Neural-network predictions for real and hypothetical materials (not first-principles results).

We ran ML-r2SCAN meta-GGA on tetragonal Ag5ZnSn8 (I-4) and found that its imaginary part of the relative permittivity at 633 nm is 24.2.